Estimated by a model fitted to DFT

According to ML-predicted HSE06, La on Ge's site next to Sn on Ge's site in diamond-cubic Ge (space group Fd-3m) has an Eb (Fermi energy at the valence band edge, positive if bound) of 0.25 eV. According to surrogate HSE06, In on Mg's site next to interstitial Ni in MgO (space group Fm-3m) has an Eb (In_Mg (q = 0) + Ni_i (q = 0) -> (In_Mg–Ni_i) (q = 0), positive if bound) of 0.4 eV. According to surrogate HSE06, the gallium-tin pair (Ga_Si–Sn_Si) in alpha-quartz SiO2 has an Eb (Ga_Si (q = +1) + Sn_Si (q = 0) -> (Ga_Si–Sn_Si) (q = +1), positive if bound) of 0.17 eV. At the ML-predicted HSE06 level, Be on W's site next to a vacancy of Se in 2H-WSe2 (space group P63/mmc) shows an Eb (Be_W (q = -3) + V_Se (q = 0) -> (Be_W–V_Se) (q = -3), positive if bound) of 0.63 eV. According to surrogate HSE06, the carbon-fluorine pair (C_Hf–F_i) in monoclinic HfZrO4 (space group Pc) (modeled as an ordered alloy) has an Eb (C_Hf (q = +2) + F_i (q = 0) -> (C_Hf–F_i) (q = +2), positive if bound) of 1.28 eV. At the ML-predicted HSE06 level, As on In's site next to Ta on In's site in zinc-blende InP (space group F-43m) shows an Eb (As_In (q = +1) + Ta_In (q = +2) -> (As_In–Ta_In) (q = +3), positive if bound) of -0.42 eV. According to ML-predicted HSE06, F on O's site next to Sn on Ti's site in rutile TiO2 (space group P42/mnm) has an Eb (Fermi energy at mid-gap, positive if bound) of -0.08 eV. According to ML-predicted HSE06, the chlorine-chlorine pair (Cl_Si–Cl_i) in 4H-SiC has an Eb (Cl_Si (q = +1) + Cl_i (q = +1) -> (Cl_Si–Cl_i) (q = +2), positive if bound) of 1.34 eV. According to estimated HSE06, Ge on La's site next to P on O's site in hexagonal La2O3 (space group P-3m1) has an Eb (Ge_La (q = -1) + P_O (q = -1) -> (Ge_La–P_O) (q = -2), positive if bound) of 1.21 eV. According to ML-HSE06, F on O's site next to Ta on Zn's site in wurtzite ZnO (space group P63mc) has an Eb (F_O (q = +1) + Ta_Zn (q = +3) -> (F_O–Ta_Zn) (q = +4), positive if bound) of -1.55 eV. At the ML-estimated HSE06 level, the beryllium-silicon pair (Be_Zn–Si_Ga) in monoclinic InGaZnO4 (space group P2/m) (modeled as an ordered alloy) shows an Eb (Be_Zn (q = +1) + Si_Ga (q = +1) -> (Be_Zn–Si_Ga) (q = +2), positive if bound) of -0.18 eV. According to estimated HSE06, the rhenium-sodium pair (Re_Al–Na_i) in alpha-Al2O3 (space group R-3c) has an Eb (Fermi energy at mid-gap, positive if bound) of -0.27 eV.